ML estimates for known or invented materials (not calculations)

## Mn2GeO6 (space group P-31m), evaluated at temperature T = 300 K
ML-r²SCAN+U results
isotopically pure lattice thermal conductivity: 36 W/mK

## nickel hexafluoroantimonate (NiSb2F12) (space group P21/c), evaluated at temperature T = 300 K
ML-r²SCAN+U results
isotopically pure lattice thermal conductivity: 1.62 W/mK

## ordered Mg0.5Zn0.5Se (space group Pmc21), evaluated at temperature T = 300 K
ML-r²SCAN+rVV10 results
isotopically pure lattice thermal conductivity: 12.2 W/mK

## Na3La3Mo2Se6S4 (space group P21)
ML-r²SCAN+rVV10 results
r2SCAN-BTE orientationally averaged lattice thermal conductivity at 300 K in the isotopically pure limit: 0.89 W/mK

## Cu4HfSe4 (space group P-43m), temperature: 300
ML-r2SCAN meta-GGA results
r2SCAN-BTE orientationally averaged lattice thermal conductivity at 300 K in the isotopically pure limit: 2.34 W/mK

## Gd2TiO5 (space group Cmcm), temperature: 300
ML-r2SCAN meta-GGA results
r2SCAN-BTE orientationally averaged lattice thermal conductivity at 300 K in the isotopically pure limit: 5.0 W/mK

## TiOSe (space group P213), temperature: 300
ML-r2SCAN meta-GGA results
r2SCAN-BTE orientationally averaged lattice thermal conductivity at 300 K in the isotopically pure limit: 7.8 W/mK

## dialuminum tritelluride (Al2Te3) (space group Cc)
ML-r2SCAN meta-GGA results
r2SCAN-BTE orientationally averaged lattice thermal conductivity at 300 K in the isotopically pure limit: 3.8 W/mK

## Ca2HgWO6 (space group P21/c), evaluated at temperature T = 300 K
ML-r2SCAN meta-GGA results
isotopically pure lattice thermal conductivity: 1.97 W/mK

## Ba2In2Se3S4 (space group P-1), temperature: 300
ML-r²SCAN+rVV10 results
r2SCAN-BTE orientationally averaged lattice thermal conductivity at 300 K in the isotopically pure limit: 1.03 W/mK

## Sc2InN3 (space group I4/mmm), at 300 K
ML-r2SCAN meta-GGA results
isotopically pure lattice thermal conductivity: 13.1 W/mK

## NdLuO3 (space group Pnma), temperature: 300
ML-r2SCAN meta-GGA results
r2SCAN-BTE orientationally averaged lattice thermal conductivity at 300 K in the isotopically pure limit: 2.39 W/mK

## BeAl4S7 (space group I-4), evaluated at temperature T = 300 K
ML-r2SCAN meta-GGA results
isotopically pure lattice thermal conductivity: 15.8 W/mK

## Ag2NP8 (space group P21/c), temperature: 300
ML-r²SCAN+rVV10 results
r2SCAN-BTE orientationally averaged lattice thermal conductivity at 300 K in the isotopically pure limit: 1.11 W/mK

## VFe2B4OsO13 (space group P21), evaluated at temperature T = 300 K
ML-r²SCAN+U results
isotopically pure lattice thermal conductivity: 10.4 W/mK

## Ca3SnTe4 (space group P4/mmm)
ML-r2SCAN meta-GGA results
r2SCAN-BTE orientationally averaged lattice thermal conductivity at 300 K in the isotopically pure limit: 2.86 W/mK

## Cs2Bi2MnS5 (space group Pnma), temperature: 300
ML-r²SCAN+rVV10 results
r2SCAN-BTE orientationally averaged lattice thermal conductivity at 300 K in the isotopically pure limit: 0.89 W/mK

## KBeH3 (space group P63/mmc), temperature: 300
ML-r2SCAN meta-GGA results
r2SCAN-BTE orientationally averaged lattice thermal conductivity at 300 K in the isotopically pure limit: 10.4 W/mK

## Ba5TaP7O25 (space group Pmm2), evaluated at temperature T = 300 K
ML-r2SCAN meta-GGA results
isotopically pure lattice thermal conductivity: 0.75 W/mK

## Sr2NH (space group R-3m), at 300 K
ML-r2SCAN meta-GGA results
isotopically pure lattice thermal conductivity: 6.2 W/mK

## Ag3AsS4 (space group P-43m), at 300 K
ML-r2SCAN meta-GGA results
isotopically pure lattice thermal conductivity: 0.41 W/mK

## DyFeO3 (space group Pnma), at 300 K
ML-r²SCAN+U results
isotopically pure lattice thermal conductivity: 5.6 W/mK

## KEu(SO4)2 (space group C2/c), evaluated at temperature T = 300 K
ML-r2SCAN meta-GGA results
isotopically pure lattice thermal conductivity: 1.23 W/mK

## ordered Al0.75In2.25O5 (space group Cm), evaluated at temperature T = 300 K
ML-r2SCAN meta-GGA results
isotopically pure lattice thermal conductivity: 4.4 W/mK